Formula, Theory, Remark, Result
Pnnm InS(100)/F-43m InP(110) interface, ML-r²SCAN+rVV10 with HSE06 band edges, -, band offset VBM(InS) − VBM(InP) -1.09 eV
P-3m1 CaZn2P2(10-11) on I-42d CuInS2(101), ML-r²SCAN+rVV10 with HSE06 band edges, -, band offset VBM(CaZn2P2) − VBM(CuInS2) 0.84 eV
"P4mm BaTiO3(100)/Fd-3m C(100) interface, fit 2", ML-r²SCAN+rVV10 with HSE06 band edges, -, band offset VBM(BaTiO3) − VBM(C) -1.82 eV
Cmc21 Si2N2O(110)/R-3m CuAlO2(01-12) interface, ML-r²SCAN+rVV10 with HSE06 band edges, -, band offset VBM(Si2N2O) − VBM(CuAlO2) -1.13 eV
I4/mmm KrF2(101)/P4/nmm PrSF(001) interface, ML-r²SCAN+rVV10 with HSE06 band edges, 4f levels left out, band offset VBM(KrF2) − VBM(PrSF) -2.11 eV
Pbca HfO2(010) on C2/c SrSiO3(10-1), ML-r²SCAN+rVV10 with HSE06 band edges, -, band offset VBM(HfO2) − VBM(SrSiO3) 0.14 eV
P63/mmc AgCoO2(10-12)/Pm-3m CsAu(110) interface, ML-r²SCAN+rVV10 with HSE06 band edges, -, band offset VBM(AgCoO2) − VBM(CsAu) -1.12 eV
Fddd RuGa2(010)/F-43m GaAs(110) interface, ML-r²SCAN+rVV10 with HSE06 band edges, -, band offset VBM(RuGa2) − VBM(GaAs) 0.79 eV
R-3 NaBiO3(0001)/P42/mnm MgH2(101) interface, ML-r²SCAN+rVV10 with HSE06 band edges, -, band offset VBM(NaBiO3) − VBM(MgH2) -1.19 eV
"Fm-3m CaSe(100)/Pnma PbBr2(100) interface, fit 3", ML-r²SCAN+rVV10 with HSE06 band edges, -, band offset VBM(CaSe) − VBM(PbBr2) 1.68 eV
P63mc BeO(10-10)/P-4m2 InGaAs2(100) [zincblende (110)] interface, ML-r²SCAN+rVV10 with HSE06 band edges, -, band offset VBM(BeO) − VBM(InGaAs2) -3.86 eV
P63/mmc WSe2(0001)/I41/a CaWO4(001) interface, ML-r²SCAN+rVV10 with HSE06 band edges, -, band offset VBM(WSe2) − VBM(CaWO4) 3.45 eV
P63mc AlN(11-20)/Fd-3m Ge(110) interface, ML-r²SCAN+rVV10 with HSE06 band edges, -, band offset VBM(AlN) − VBM(Ge) -3.08 eV
Fm-3m LiH(100)/P42/mnm SnO2(110) interface, ML-r²SCAN+rVV10 with HSE06 band edges, -, band offset VBM(LiH) − VBM(SnO2) 2.20 eV
I4/mmm Dy2O2Te(103)/Pnma CaZrO3(001) interface, ML-r²SCAN+rVV10 with HSE06 band edges, 4f levels left out, band offset VBM(Dy2O2Te) − VBM(CaZrO3) 3.05 eV
P42/mnm FeF2(110)/P63/mmc CaIn2P2(0001) interface, ML-r²SCAN+rVV10 with HSE06 band edges, -, band offset VBM(FeF2) − VBM(CaIn2P2) -1.54 eV